# Output of a DFT surrogate for materials that may not exist (not simulated directly)

Crystal  Symmetry  Functional  Cohesive energy (E_coh) [eV atom⁻¹]
ZrAgInGa  Pmmm  ML-DFT-r2SCAN  3.80
Zn3NiIrPd9  I4/mmm, No. 139  ML-DFT-r2SCAN  4.03
Co4IrO8  C2/m  ML-DFT-r2SCAN  4.93
Ca2Zn3Bi4  Cmce, No. 64  ML-r²SCAN+rVV10  2.52
Sc3CuIn3  C2/m, No. 12  ML-DFT-r2SCAN  3.72
BaMg4  I4/mmm  ML-DFT-r2SCAN  1.77
Ti2AlGa2  P4/mbm  ML-DFT-r2SCAN  4.22
TaIr5In4  P4/mmm, No. 123  ML-DFT-r2SCAN  5.57
MgSi2B12  Pnma  ML-r²SCAN+rVV10  5.95
ZrNi2Au3Sb4  R-3m, No. 166  ML-r²SCAN+rVV10  4.00
NaTlTa4Te3  Cmcm  ML-DFT-r2SCAN  5.08
SbRuIrO6  P-31c, No. 163  ML-DFT-r2SCAN  4.67
Na2MgSc4Si8O24  C2/m, No. 12  ML-DFT-r2SCAN  6.44
Ca8SbAs5  I-4, No. 82  ML-r²SCAN+rVV10  3.87
Bi2Se2S  R3m  ML-r²SCAN+rVV10  3.13
Hf8Pd9Sn7  F-43m, No. 216  ML-DFT-r2SCAN  5.34
ThNH  P-6m2, No. 187  ML-DFT-r2SCAN  5.73
LiSrPuO5  C2/c  ML-DFT-r2SCAN  5.32
HfScIr  Pmmn  ML-DFT-r2SCAN  6.65
CoSSb  P21/c, No. 14  ML-DFT-r2SCAN  3.74
YPd4Pt2  I4/mmm, No. 139  ML-DFT-r2SCAN  5.14
Mg4Nb10Si3B4Ir6  P4mm, No. 99  ML-DFT-r2SCAN  6.29
MgCu4Sb2  P4/mmm, No. 123  ML-DFT-r2SCAN  3.20
Sc6La2Cu  P-3m1, No. 164  ML-DFT-r2SCAN  3.99
BeCdZn2P8  C2  ML-r²SCAN+rVV10  3.31
Ac2TaS6  P21/c  ML-DFT-r2SCAN  5.47
ScCo4Ga2  P42/mnm, No. 136  ML-DFT-r2SCAN  4.33
MnGaSi  P4/nmm  ML-DFT-r2SCAN  3.72
AlTi2La2N3  P63/mmc  ML-DFT-r2SCAN  5.76
Rh2Si  Cmcm  ML-DFT-r2SCAN  5.86
InTaOI2Cl2  C2  ML-r²SCAN+rVV10  4.19
Ag3As4F24  I-43d, No. 220  ML-DFT-r2SCAN  3.24